# Output of a DFT surrogate for known or invented materials (not simulated directly)

When VIr4Sn (F-43m) is calculated with ML-r²SCAN, the predicted band gap with SOC is 0.00 eV.

We ran ML-HSE06 on Sr2SF2 (P-3m1) and found that its predicted band gap with SOC is 4.66 eV.

We ran ML-HSE06 on Sr3Si2Sn3Se9 (C2/c) and found that its predicted band gap with SOC is 1.77 eV.

We ran ML-HSE06 on Al12Si6Ge13P (P21212) and found that its predicted band gap with SOC is 0.77 eV.

When ZrFBe (P-6m2) is calculated with ML-r²SCAN, the predicted band gap with SOC is 0.01 eV.

When Ba2SrB2O6 (I4/mmm) is calculated with ML-HSE06, the predicted band gap with SOC is 5.09 eV.

We ran ML-r²SCAN on Au3Ru3Ir3ZnTi6 (F-43m) and found that its predicted band gap with SOC is 0.00 eV.

We ran ML-HSE06 on GaLaBa2Te5 (Cmc21) and found that its predicted band gap with SOC is 0.81 eV.

When BiNa2AsSe4 (P1) is calculated with ML-r²SCAN, the predicted band gap with SOC is 1.11 eV.

When Li21H15NO8 (P1) is calculated with ML-HSE06, the predicted band gap with SOC is 3.87 eV.

We ran ML-r²SCAN on Al2In7Sn7Ir4 (P4/mmm) and found that its predicted band gap with SOC is 0.00 eV.

When Ga2Pd6P (Immm) is calculated with ML-r²SCAN, the predicted band gap with SOC is 0.00 eV.

When Sn5Rh3La2 (Ibam) is calculated with ML-r²SCAN, the predicted band gap with SOC is 0.00 eV.

We ran ML-HSE06 on RbGeAmCl6 (P312) and found that its predicted band gap with SOC is 2.75 eV.

We ran ML-r²SCAN+rVV10 on GdTeCl (P63mc) and found that its predicted band gap with SOC is 1.39 eV.

When C4H4CuN3O3 (Pnma) is calculated with ML-HSE06, the predicted band gap with SOC is 2.13 eV.